Calculated results with some random noise added

Calculations on a single H interstitial and the V_Al defect on neighbouring sites in α-Al2O3 with approximate HSE06 (remark: v_Al can rearrange into a lower defect) yield a binding energy of the neutral pair of 6.89 eV. With approximate HSE06, we obtain for Al on Zn's site next to Ga on Zn's site in wurtzite ZnO a E_B (neutral) of -0.18 eV. Calculations on substitutional O on the N site as a nearest neighbour of one H atom in an interstitial position in wurtzite AlN with approximate HSE06 yield a binding energy for E_F pinned at the conduction band's bottom of -0.14 eV. Calculations on C occupying one P site directly beside P occupying one In site in zinc-blende InP with approximate HSE06 yield a fixed-charge binding energy (q = -1) of 0.07 eV. Calculations on As on Ge's site next to N on O's site in rutile GeO2 (P42/mnm) with approximate HSE06 (remark: As_Ge–N_O(+6) may not be converged; the host may rearrange around As_Ge–N_O(+6); N_O(+5) can rearrange into a lower defect; N_O(+5) may not be converged; the host may rearrange around N_O(+5)) yield a pair binding energy for a Fermi level at the valence band's top of -0.55 eV. With approximate HSE06, we obtain for F on O's site next to Si on Zr's site in monoclinic ZrO2 a E_B (neutral) of 0.34 eV. With approximate HSE06, we obtain for the nearest-neighbour pair of a single As atom replacing Te and an extra H atom between lattice sites in sphalerite-type CdTe a binding energy (Fermi level at mid-gap) of 1.1 eV. Calculations on Ga at a site normally held by Si and Cl substituting for C on neighbouring sites in 4H-SiC with approximate HSE06 yield a pair binding energy (Cl_C(+1) + Ga_Si(-1) → Cl_C–Ga_Si(0)) of 1.46 eV. Calculations on the B_Si-P_Si pair in Si2N2O (Cmc21) with approximate HSE06 yield a fixed-charge binding energy (q = -2) of 0.47 eV. With approximate HSE06, we obtain for H at an interstitial site and H at an interstitial site on neighbouring sites in cubic Y2O3 (Ia-3) an energy gain upon H_i(-1) + H_i(+1) → H_i–H_i(0) of 0.83 eV. With approximate HSE06, we obtain for a complex of Hf at a Si site and a P atom occupying a Si site in beta-Si3N4 a binding energy of the neutral pair of 0.83 eV. With approximate HSE06, we obtain for Sc replacing a Mg atom next to a V_Mg vacancy in MgO (Fm-3m) a neutral binding energy of 6.01 eV. With approximate HSE06, we obtain for As on Si's site next to P on Si's site in silicon a binding energy evaluated at mid-gap of -1.02 eV. With approximate HSE06, we obtain for substitutional Sc on the Hf site with the Ta_Hf substitutional defect as its nearest neighbour in HfO2 (Pca21) (remark: some electrons of Sc_Hf–Ta_Hf(-6) may be the host's own; Sc_Hf–Ta_Hf(-6) may not be converged; some electrons of Ta_Hf(-5) may be the host's own; Ta_Hf(-5) may not be converged) a binding energy (positive if they attract) (Sc_Hf(-1) + Ta_Hf(-5) → Sc_Hf–Ta_Hf(-6)) of -0.77 eV. With approximate HSE06, we obtain for an extra H atom between lattice sites next to Re on the W sublattice in bulk 2H-WSe2 (remark: the donor level of Re_W is probably too deep) a binding energy at E_F = mid-gap of 0.1 eV. Calculations on C substituting for Ga paired with Ca replacing a Ga atom in alpha-GaN with approximate HSE06 yield a binding energy (positive if they attract) (between neutral defects) of 4.22 eV. With approximate HSE06, we obtain for the first-neighbour pair formed by a single Ti atom replacing Hf and N substituting for O in HfZrO4 (Pc) (an ordered alloy) a defect-pair binding energy for N_O(-1) + Ti_Hf(-1) → N_O–Ti_Hf(-2) of 0.05 eV. With approximate HSE06, we obtain for Mg substituting for Ti adjacent to one F atom in place of a host O atom in tetragonal SrTiO3 (remark: sensitive to the host's soft mode; the perfect host can distort, which the reference lacks; the host may rearrange around F_O–Mg_Ti(+1); the host may rearrange around Mg_Ti(0)) a binding energy for E_F pinned at the host's own trapped hole's level of 0.11 eV. Calculations on a zinc atom occupying a gallium site next to a lithium interstitial in β-Ga2O3 with approximate HSE06 yield a reaction energy gain for Zn_Ga(+1) + Li_i(+1) → Zn_Ga–Li_i(+2) of 0.29 eV. With approximate HSE06, we obtain for a complex of substitutional Si on the Hf sublattice and Si at a Hf site in hafnon, HfSiO4 a binding energy in the neutral charge state of 1.04 eV. Calculations on the first-neighbour pair formed by the C_O substitutional defect and one Ge atom in place of a host Si atom in alpha-quartz SiO2 (P3221) with approximate HSE06 (remark: C_O–Ge_Si can rearrange into a lower defect) yield an energy released by the reaction C_O(-2) + Ge_Si(0) → C_O–Ge_Si(-2) of 1.31 eV. Calculations on the nearest-neighbour pair of the As-on-C substitution and one Al atom in place of a host C atom in cubic diamond (C) with approximate HSE06 yield a complex binding energy with E_F at the valence band's top of 0.66 eV. Calculations on an aluminum atom occupying a gallium site paired with nitrogen substituting for oxygen in crystalline InGaZnO4, with Ga and Zn ordered in rows with approximate HSE06 (remark: Al_Ga–N_O(+5) may not be converged; N_O(+5) may not be converged) yield a binding energy (positive if they attract) (Al_Ga(0) + N_O(+5) → Al_Ga–N_O(+5)) of -0.84 eV. Calculations on a vacancy left by a missing Ca atom immediately neighbouring O occupying one F site in α-CaF2 with approximate HSE06 (remark: O_F–v_Ca can rearrange into a lower defect) yield a fixed-charge binding energy (q = -2) of 0.17 eV.